{"formula": "single-layer PdSe2 in contact with Al(100)", "xc": "ML-r2SCAN+rVV10 with HSE06 band edges", "remark": "this method failed a lab check", "electron barrier [eV]": 1.07}
{"formula": "monolayer InSe on Re(10-10)", "xc": "ML-r2SCAN+rVV10 with HSE06 band edges", "remark": "this method failed a lab check", "electron barrier [eV]": 1.05}
{"formula": "single-layer ZrNCl in contact with Pb(100)", "xc": "ML-r2SCAN+rVV10 with HSE06 band edges", "remark": "this method failed a lab check", "electron barrier [eV]": 0.17}
{"formula": "single-layer MoSi2N4 in contact with TaC(100)", "xc": "ML-r2SCAN+rVV10 with HSE06 band edges", "remark": "this method failed a lab check", "electron barrier [eV]": 0.01}